A fitted model's guesses for real and hypothetical materials

We ran ML-r2SCAN+rVV10 on monolayer α-In2Se3 (octahedral In down) on NiSi2(110) and found that its energy per unit area to separate the interface into unrelaxed slabs is 0.7 J/m2.
When the GaAs/Ga0.25In0.75P heterojunction, pseudomorphic on InP(001) is calculated with ML-HSE06 with spin–orbit coupling (remark: this method failed a lab check), the valence band lineup (GaAs measured from In0.75Ga0.25P) is 0.5 eV.
When Sc12GaSn3Ir2 (P-62m) is calculated with ML-r2SCAN+rVV10, the predicted bandgap energy is 0.0 eV.
We ran ML-r2SCAN with HSE06 band edges on Cl on O's site in BeCO3 (Pmmn) (remark: further charges may be stable) and found that its (0/+1) level relative to the valence band maximum is 4.2 eV.